These calculated values have been blurred a little, so none is exact

approximate HSE06 run on monoclinic HfO2 (space group P21/c), complex of Zr in place of one Hf atom and a Zr_Hf substitution finished: equilibrium binding energy at the host's own trapped hole's level = 0.12 eV
approximate HSE06 run on SiO2 (space group P3221), migration of interstitial Pd, α-quartz, charge 0 finished: migration barrier (along [0 0 1]) = 0.55 eV
approximate r2SCAN run on bixbyite Sc2O3, mobile interstitial Sb [+1] finished: migration barrier (in all three dimensions) = 3.14 eV
approximate HSE06 run on β-Si3N4, P on Si's site next to Ti on Si's site finished: neutral-state association energy = 2.12 eV
approximate HSE06 run on wurtzite AlN, O on N's site next to Sc on Al's site finished: association energy for O_N(-1) + Sc_Al(0) → O_N–Sc_Al(-1) = 0.62 eV
approximate HSE06 run on β-Ga2O3, H_i defect adjacent to the Ga vacancy (remark: v_Ga–H_i can rearrange into a lower defect) finished: E(-1/-2) − E_VBM = 2.47 eV
approximate HSE06 run on zircon-type HfSiO4, Si_Hf-H_i complex finished: E(+2/+1) − E_VBM = 0.34 eV
approximate HSE06 run on ZrSiO4 (space group I41/amd), V_O vacancy beside a F atom occupying an O site finished: thermodynamic charge transition level (-1/-2) from the valence band = 5.59 eV